# A fitted model's guesses for possibly hypothetical materials (not calculations)

the Os(0001)/Ga₂O₃(100) (β-gallia structure) interface was studied in ML-r2SCAN+rVV10 (remark: this method failed a lab check), where its ideal work of separation (W_sep) equals 1.1 J/m^2.